# Neural-network predictions for possibly hypothetical materials

1. amorphous Te75Sr25 oxide: ML-r2SCAN+rVV10 (remark: a learned potential made the glass) formation energy -1.57 eV/atom
2. P2Se3Sn6Te in Immm, orthorhombic: ML-r2SCAN+rVV10 energy of formation -0.21 eV per atom
3. non-crystalline Al0.41Si0.31Ti0.28O1.79: ML-r2SCAN (remark: a learned potential made the glass) estimated gap with tail states 3.08 eV
4. Ac2BiRe in Pmmn: ML-r2SCAN estimated band gap 0.00 eV
5. (103) intermetallic V2CoGa surface in Immm, orthorhombic: ML-r2SCAN work function 4.24 eV
6. Na3Mg2SbO6 in C2/m: ML-r2SCAN shear modulus 75 GPa
7. Sr2Ca6HfZr3O16 in P-1, (101) surface: ML-r2SCAN surface energy 1.15 J/m²
8. magnesium tantalum oxide MgTa6O16 in Pm, monoclinic: ML-HSE06 electronic permittivity 4.57
9. Al0.1875Ga0.8125As0.4375Sb0.5625/Al0.8125In0.1875As, pseudomorphic on In0.3125Ga0.6875As(001): ML-HSE06+SOC (remark: this method failed a lab check) hole barrier from the first layer into the second 0.94 eV
10. Ca2FeInO6 in P21/c: ML-r2SCAN+U mean electron mass 1.74 electron masses
11. NbO on CdS(10-10): ML-r2SCAN interface energy -0.94 J/m²
12. intermetallic Hf2MnV2Fe in P-1, triclinic, neutral vanadium vacancy (Vac_V), μ_V at the V-rich limit: ML-r2SCAN defect formation energy 2.61 eV
13. lithium dysprosium sulfide LiDyS2 in R-3m, rhombohedral: ML-r2SCAN bulk modulus 50.6 GPa
14. CdSiP2 in I-42d, interstitial Co, in the growth that favours it most: ML-r2SCAN with HSE06 band edges (remark: further charges may be stable) formation energy with Fermi level in mid gap 2.47 eV
15. amorphous In8Se92: ML-r2SCAN with HSE06's shift (remark: a learned potential made the glass; this method failed a lab check) estimated Tauc gap 1.32 eV
16. NS2Zr3 in P4/mbm, tetragonal: ML-r2SCAN energy of formation -1.68 eV per atom
17. (110) silver orthovanadate surface in P-43n, cubic: ML-r2SCAN ionization potential 5.71 eV
18. amorphous SiO2/HfO2 with an oxide layer of Th, at 3.6×10¹⁴ cations/cm²: ML-r2SCAN (remark: a learned potential made the glass; this method failed a lab check; the HfO2 is largely crystalline) threshold shift -0.413 V
19. Fddd RuGa2(001) on F-43m SiC(110): ML-r2SCAN+rVV10 with HSE06 band edges valence offset (film less substrate) 1.74 eV
20. Mn2Fe2SiAs2 in I4/m: ML-r2SCAN bulk modulus 82 GPa
21. FeB4/F-terminated diamond(111) contact: ML-r2SCAN interface energy -3.23 J/m²
22. (102) CuPSiZr surface in P4/nmm, tetragonal: ML-r2SCAN work function 4.23 eV
23. 1L-PbI2/Mo(110) interface: ML-r2SCAN+rVV10 with HSE06 band edges (remark: this method failed a lab check) electron barrier 1.05 eV
24. monolayer MoSe2 on NbS2: ML-r2SCAN+rVV10 with HSE06 band edges (remark: this method failed a lab check) electron barrier 1.76 eV